# Estimates from a network trained on simulations for known or invented materials

We ran ML-hybrid DFT (HSE06) on Rh4BaO8 (space group R-3m) and found that its estimated band gap is 0.0 eV. We ran ML-r2SCAN+rVV10 with HSE06 band edges on a film of Bi2Se3O10 (100) on K2O (111) and found that its valence band step from K2O to Bi2Se3O10 is -3.2 eV. When Ge32Sb23S45 glass is calculated with ML-r2SCAN+D3 (remark: a learned potential made the glass), the formation energy E_f is -0.1 eV per atom. We ran ML-DFT (r2SCAN) on ScHgF6 (10-1) (space group P-1) (from the bulk band edges) and found that its VBM depth below vacuum is 9.0 eV. When Ce(SO4)F (space group C2/c) is calculated with ML-hybrid DFT (HSE06), the ε_∞ is 2.7. When CaCO3 (0001) contacted by MoSi2 (110) is calculated with ML-r2SCAN+rVV10 with HSE06 band edges (remark: this method failed a lab check), the barrier height Φ_Bn is 3.3 eV. We ran an ML model of a dielectric-dependent hybrid+SOC on the AgNbO3/KTaO3 heterojunction, pseudomorphic on SrSnO3(001) (remark: this method failed a lab check) and found that its conduction band step from AgNbO3 to KTaO3 is 0.7 eV. We ran ML-r2SCAN with HSE06 band edges on the IrSn2/β-Ga2O3 (001) metal-semiconductor junction (remark: this method failed a lab check) and found that its barrier height Φ_Bn is 0.9 eV. We ran ML-r2SCAN+rVV10 on YSc2AlS6 (space group R3) (temperature: 300) and found that its direction-averaged phonon thermal conductivity of the isotopically pure crystal at 300 K from the Boltzmann transport equation with r2SCAN is 3 W/m·K. When the LaZn5 (11-21)/CdTe (110) interface is calculated with ML-r2SCAN+rVV10 (remark: this method failed a lab check), the work of interfacial separation is 1.1 J/m^2. When Cr(110) on LaPO4(001) (monazite structure) is calculated with ML-r2SCAN+rVV10 with HSE06 band edges, the barrier height Φ_Bn is 2.8 eV. We ran ML-r2SCAN+rVV10 on Os3PaAs (221) (space group Pm-3m) and found that its γ_surf is 1.6 J/m^2.